Formula  Space group  Case  Theory  Surface formation energy [J/m^2]
InAl2SnSe6  C2/c  (33-1) surface  ML-r2SCAN+rVV10  0.32